Estimated by a model fitted to DFT

We ran estimated r²SCAN+rVV10 on Fm-3m TbTe(100) on P4/mmm Ba2Nb5O9(001) and found that its interface separation energy is 1.6 J/m2.
When monoclinic Pt5Se4(001) on tetragonal FePt(101) is calculated with estimated r²SCAN+rVV10, the interface separation energy is 1.9 J/m2.